These calculated values have been blurred a little, so none is exact.

Property: segregation energy with respect to a bulk site; system: the indium dopant replacing silicon at site 2 of atomic plane 2 (coordinated by 4 Si) at the interface between silicon and amorphous Ti0.33Si0.67, sample 4; approximate r2SCAN (VASP, relaxed, spin orbit: False) value: -0.7 eV.
Based on approximate HSE06+SOC, the segregation energy with respect to a bulk site for the phosphorus dopant replacing silicon at site 1 of atomic plane 2 (coordinated by 4 Si) at the interface between silicon and amorphous Ni0.50Si0.50, sample 3 is estimated at about -1.25 eV.
With the approximate r2SCAN (VASP, relaxed, force limit: 0.01, spin orbit: False) functional, the segregation energy with respect to a bulk site for the In-doped a-Ti0.50(Si,Ge)0.50/Si0.5Ge0.5 contact (sample 7, dopant on Ge site 3 in plane 1, with 2 Ge and 2 Si neighbors) works out to -1.37 eV.
Going by approximate r2SCAN (Ansatz, on VASP's structure), the segregation energy with respect to a bulk site for Sn for Si in plane 4 (site 1, with 4 Si as neighbours) at a contact of amorphous Ti0.50Si0.50 on Si, sample 14 should be about -0.04 eV.
We consider arsenic incorporated interstitially in an amorphous Ni0.50Si0.50 film contacting Si (site 2 of sample 3, with 1 nickel and 6 silicon neighbors), for which the approximate HSE06+SOC segregation energy with respect to a bulk site is 0.40 eV.
According to approximate HSE06+SOC, the segregation energy with respect to a bulk site for Al for Si in plane 2 (site 1, with 2 Ge and 2 Si as neighbours) at a contact of amorphous Ti0.50(Si,Ge)0.50 on Si0.5Ge0.5, wide sample 7 equals about -0.93 eV.
In the approximate HSE06 (Ansatz, unrelaxed, spin orbit: False) description of the antimony dopant replacing silicon at site 1 of atomic plane 3 (coordinated by 4 Si) at the interface between silicon and amorphous Ti0.50Si0.50, sample 17, the segregation energy with respect to a bulk site is about -0.3 eV.
The segregation energy with respect to a bulk site for the boron dopant replacing silicon at site 1 of atomic plane 4 (coordinated by 4 Si) at the interface between silicon and amorphous Ti0.50Si0.50, sample 5, according to approximate r2SCAN (Ansatz, on VASP's structure), is about -0.8 eV.
As for the gallium dopant replacing silicon at site 2 of atomic plane 2 (coordinated by 4 Si) at the interface between silicon and amorphous Ni0.50Si0.50, sample 3, the segregation energy with respect to a bulk site with approximate HSE06+SOC comes out at about -0.57 eV.
Q: What is the approximate r2SCAN (Ansatz, on VASP's structure, k points: 4) segregation energy with respect to a bulk site for the arsenic dopant replacing silicon at site 4 of atomic plane 3 (coordinated by 4 Si) at the interface between silicon and amorphous Ti0.50Si0.50, sample 15? A: -0.5 eV.
The approximate HSE06+SOC data give the segregation energy with respect to a bulk site for the antimony dopant replacing silicon at site 1 of atomic plane 2 (coordinated by 4 Si) at the interface between silicon and amorphous Ti0.50Si0.50, sample 14 as -0.46 eV.
Evaluating the segregation energy with respect to a bulk site for substitutional As on Si site 2 (1 Ti, 2 Ge and 2 Si neighbors) in the amorphous Ti0.50(Si,Ge)0.50 contact layer on Si0.5Ge0.5 (sample 15) with approximate r2SCAN (Ansatz, unrelaxed) gives about -0.52 eV.
Modelling the amorphous Ti0.50(Si,Ge)0.50 contact to Si0.5Ge0.5 with Ge replaced by P at film site 3 (neighbouring atoms 5 Ti, 1 Ge and 1 Si, sample 13) with approximate HSE06+SOC, one finds that the segregation energy with respect to a bulk site is -1.39 eV.
For In for Si in plane 2 (site 4, with 1 Ti and 4 Si as neighbours) at a contact of amorphous Ti0.50Si0.50 on Si, sample 19, the segregation energy with respect to a bulk site at the approximate r2SCAN (VASP, relaxed) level of theory is -1.2 eV.
Next is the boron dopant replacing silicon at site 2 of atomic plane 2 (coordinated by 4 Si) at the interface between silicon and amorphous Ni0.50Si0.50, sample 1, where approximate r2SCAN (VASP, relaxed) puts the segregation energy with respect to a bulk site at about -0.22 eV.
Q: What is the approximate HSE06 (VASP, unrelaxed) segregation energy with respect to a bulk site for P for Si in the film (site 24, with 7 Ti and 2 Si as neighbours) at a contact of amorphous Ti0.50Si0.50 on Si, wide sample 6? A: about -1.19 eV.
For a system consisting of the indium dopant replacing silicon at site 1 of atomic plane 2 (coordinated by 4 Si) at the interface between silicon and amorphous Ti0.33Si0.67, sample 2, the approximate r2SCAN (VASP, relaxed) segregation energy with respect to a bulk site is -0.56 eV.
